- BiCdBr (space group Cm, No. 8): ML-r²SCAN+rVV10 electron effective mass 0.214 electron masses
- ZnGa2Cl4 (space group P21/c, No. 14): ML-r²SCAN+rVV10 electron effective mass 1.02 electron masses
- Ca4Si3O9(OH)2 (space group P21/c, No. 14): ML-r²SCAN electron effective mass 0.51 electron masses
- Ba5AlInSb6 (space group P-1, No. 2): ML-r²SCAN+rVV10 electron effective mass 0.75 electron masses